1L α-In2Se3 (tetrahedral In down) on a WSi2 (110) electrode by ML-r2SCAN+rVV10 with HSE06 band edges (remark: this method failed a lab check) -> φBn 0.15 eV
MgSiAsP (Cc), point defect B_Si by ML-r2SCAN with HSE06 band edges (remark: further charges may be stable) -> (-/0) CTL above the VBM 0.20 eV
Cs2MgZn2Te4 (Ibam) by ML-HSE06 + spin-orbit coupling -> average electron effective mass 0.37 m_e
Na5AuP2 (C2/m), P vacancy by ML-r2SCAN with HSE06 band edges (remark: further charges may be stable) -> (-/0) CTL above the VBM 1.39 eV
La2ScAlO6 (P21) by ML-r2SCAN+U, with HSE06's ε∞ -> ε(0) 26.3
non-crystalline 37.9Ga2O3–62.1TiO2 (mol%) by ML-r2SCAN (remark: a learned potential made the glass) -> estimated bandgap energy with band tails included 3.10 eV
amorphous Ba61Si26Bi13 oxide by ML-r2SCAN+rVV10 (remark: a learned potential made the glass) -> formation energy -2.92 eV per atom
non-crystalline Sb23Si18As14Te45 by an ML model of a learned potential -> density 5.11 g cm⁻³
non-crystalline 67.5SiO2–16.6Ta2O5–15.9Sc2O3 (mol%) by ML-r2SCAN (remark: a learned potential made the glass) -> formation energy -3.08 eV per atom
ZnInGaO4 (Cmcm), Na on Zn's site, in the growth that favours it most by ML-r2SCAN with HSE06 band edges (remark: further charges may be stable) -> E_form (EF at midgap) 1.53 eV
YVO4 (Cmcm), vanadium antisite on the Y site by ML-HSE06 (remark: further charges may be stable) -> (-/0) CTL above the VBM 3.86 eV
BaAg2TiS4 (P-1) by ML-r2SCAN -> formation energy from the elements -1.25 eV per atom